Estimated by a model fitted to DFT

When a vacancy on the oxygen site beside bromine at an oxygen site in rock-salt MgO is calculated with surrogate HSE06, the binding energy for E_F pinned at the valence band's top is -0.44 eV.
When Re substituting Si and migrating via a Si vacancy [-2] in SiC [P63mc] (4H) is calculated with estimated r2SCAN, the migration enthalpy is 3.41 eV.
When Fe on Si's site next to Sc on Si's site in α-quartz SiO2 is calculated with estimated HSE06 (remark: shallow levels aren't counted), the transition level above valence band (-1/-2) is 3.68 eV.
When a single Ta atom replacing Al in the first coordination shell of Ga occupying one Al site in corundum (Al2O3) is calculated with ML-HSE06, the energy gain upon Ga_Al(0) + Ta_Al(+1) → Ga_Al–Ta_Al(+1) is 0.09 eV.
We ran ML-predicted HSE06 on an extra, interstitial carbon atom beside germanium replacing a gallium atom in β-Ga2O3 and found that its complex binding energy for total charge +3 is -0.69 eV.
We ran ML-HSE06 on an extra Na atom between lattice sites paired with the Sn-on-Sc substitution at nearest-neighbour distance in cubic Sc2O3 [Ia-3] (remark: shallow levels aren't counted) and found that its E(0/-2) − E_VBM is 5.58 eV.
When Te replacing a Si atom paired with interstitial Cu in silicon is calculated with ML-predicted HSE06 (remark: shallow levels aren't counted), the energy of the +3/+2 transition above the valence band top is 0.15 eV.
When the nearest-neighbour pair of Al at a site normally held by W and an interstitial C atom in bulk 2H-WS2 is calculated with estimated HSE06, the pair binding energy (Al_W(-1) + C_i(+2) → Al_W–C_i(+1)) is 2.27 eV.